Estimates, from a fitted model

Table. ML-estimated band gap [eV].
CuIn₀.₈₂Al₀.₁₈Se₂ = 1.20
BiBr₀.₁₅Cl₀.₈₅O = 3.14
Ba₀.₅Sr₁.₅NiSO₆ = 4.14
Ba₃GeO₅ = 4.39
LaMg₃P₃ = 1.12
TaAg₃Te₄ = 1.65
ZnSe₀.₄₈S₀.₅₂ = 3.03
Sc₀.₈₅Al₀.₁₅BO₃ = 6.21